Every entry in this file is a machine-learned estimate of what the listed functional would return, not a calculated or measured result. Some random noise has been added.

In surrogate r2SCAN, the dopant segregation energy (positive if the dopant prefers the semiconductor interior to every interface site) associated with Ga occupying one Si site at the boundary between Si(001) and a film of amorphous Ho2Si2O7 (remark: an idealized interface; a learned potential made the glass) is about 0.4 eV.
With the surrogate r2SCAN functional, the interface segregation energy for a single Sn atom replacing Si at the buried interface of VSi2-covered Si(110) (remark: an idealized interface) works out to about -0.48 eV.
Based on surrogate r2SCAN, the interface segregation energy (referenced to the dopant inside the semiconductor, negative if the best interface site attracts it) for an extra Au atom between lattice sites in the interfacial region of amorphous Ga0.9Al0.1O1.5/Si(001) (remark: an idealized interface; a learned potential made the glass) is estimated at -1.2 eV.
Q: What is the surrogate r2SCAN best-site segregation energy for an extra Cr atom between lattice sites at the buried interface of ScSi-covered Si(111) (remark: an idealized interface)? A: about -1.98 eV.
Surrogate r2SCAN predicts the segregation energy (energy change on moving the dopant from inside the semiconductor to its most stable interface site) for a single F interstitial at the Si(001) face beneath a layer of amorphous HfSiO4 (remark: an idealized interface; a learned potential made the glass) to be -1.3 eV.
We report the surrogate r2SCAN interface segregation energy for Sb on a host lattice site at the interface that Ge(001) forms with Ru (remark: an idealized interface) as -0.6 eV.
In this work, the dopant segregation energy for the S_i defect at the junction of Os and Si(001) (remark: an idealized interface) at the surrogate r2SCAN level is about -1.8 eV.
System: W on SiGe(001) with the Ni_i defect at the interface (remark: an idealized interface); functional: surrogate r2SCAN; solute segregation energy (energy with the dopant at its preferred interface site less that with it in the semiconductor): about -2.45 eV.
What does surrogate r2SCAN give for the bulk-to-interface segregation energy of a single Zn interstitial sitting between the amorphous HfO1.22N0.52 film and the SiGe(001) surface (remark: an idealized interface; a learned potential made the glass)? -1.2 eV.
As for one Ag atom in an interstitial position at the interface of Ge(001) with an overlayer of amorphous Al2Si2O7 (remark: an idealized interface; a learned potential made the glass), the segregation energy (dopant energy at the best interface site minus that inside the semiconductor) with surrogate r2SCAN comes out at -2.6 eV.
In the case of interstitial Cl where amorphous Ho0.7Si0.3O1.41N0.16 meets Ge(001) (remark: an idealized interface; a learned potential made the glass), the segregation energy (final minus initial energy as the dopant leaves the semiconductor interior for the best interface site) from surrogate r2SCAN is -2.0 eV.
Entry for an interface between Yb and SiGe(001) containing substitutional Zn (remark: an idealized interface): surrogate r2SCAN segregation energy (energy change on moving the dopant from inside the semiconductor to its most stable interface site) = about -2.92 eV.
We consider As substituting for Ge sitting between the Rh2Ge film and the Ge(111) surface (remark: an idealized interface), for which the surrogate r2SCAN interfacial segregation energy (energy at the preferred interface site, taking the semiconductor interior as zero) is about -1.5 eV.
Here the interfacial segregation energy for a single Ti interstitial at the buried interface of Cr (bcc)-covered Si(001) (remark: an idealized interface) is given by surrogate r2SCAN as -2.80 eV.
The segregation energy (minimum dopant energy over interface sites minus its energy within the semiconductor) for an interface between Nb3Ge and SiGe(110) containing a single Nb interstitial (remark: an idealized interface), according to surrogate r2SCAN, is about -2.08 eV.
We report the surrogate r2SCAN interfacial segregation energy (energy at the preferred interface site, taking the semiconductor interior as zero) for substitutional S at the Si(001) face beneath a layer of Ni3Ge (remark: an idealized interface) as -1.7 eV.
Surrogate r2SCAN predicts the segregation energy (dopant energy at the best interface site minus that inside the semiconductor) for substitutional Bi at the interface between Zn and Ge(001) (remark: an idealized interface) to be -1.60 eV.
Turning to one Au atom in an interstitial position at the interface that Ge(110) forms with YSi (remark: an idealized interface), the surrogate r2SCAN minimum segregation energy (interface minus semiconductor interior, at the most favourable site) amounts to -2.4 eV.
